# Predictions of a model fitted to DFT for known or invented materials

Crystal	Symmetry	Functional	Remark	Result
Nb2Ru2Ga	Immm	ML-r²SCAN	-	plasma frequency 4.62 eV
amorphous Ge52S41Se7	-	ML-r²SCAN	a learned potential made the glass	zero-frequency dielectric constant 18.7
B2 H10 N4 S10	P21/m, no. 11	ML-r2SCAN+rVV10	-	hole effective mass 3.13 mₑ
Ag2 Ge1 S4 Zn1	I-4, no. 82	ML-r²SCAN	-	isotopically pure average lattice thermal conductivity at 300 K (r2SCAN, BTE) 0.71 W/m-K